# Values estimated by a neural network for known or invented materials (not calculations)

Within ML-r2SCAN, Ca6Au(CN2)2N3 (space group P21212) is found to have a speed of sound (transverse waves) of 2.86 km/s.